Learned estimates of DFT results for real and hypothetical materials (not calculations)

formula; space group; case; functional; remark; transition level above valence band (+1/0) [eV]
Y2Te2S; R-3m; interstitial S; ML-hybrid DFT (HSE06); further charges may be stable; 0.1